ML-r2SCAN with HSE06 band edges predicts that GaN (000-1) contacted by PtSn (remark: this method failed a lab check) has an n-type Schottky barrier of 1.63 eV. ML-r2SCAN with HSE06 band edges predicts that TiAl3 on CdTe(110) (remark: this method failed a lab check) has an n-type Schottky barrier of 0.04 eV.